At the ML-HSE06 + SOC level, In0.5Ga0.5P/In0.375Al0.25Ga0.375As0.125P0.875 on InP(001) (remark: this method failed a lab check) shows an Ec(In0.375Al0.25Ga0.375As0.125P0.875) - Ec(In0.5Ga0.5P) of 0.18 eV.